A fitted model's guesses for materials that may not exist (not calculations)

Calculations on Sr2Y3Mg2Fe3Ge11 (No. 107) with ML-r2SCAN meta-GGA yield an enthalpy of formation of -0.4 eV per atom.

With ML-r2SCAN meta-GGA, we obtain for a dilute Ti solute in Mo (molybdenum) a ΔH_sol (elemental solute reference) of -1.0 eV.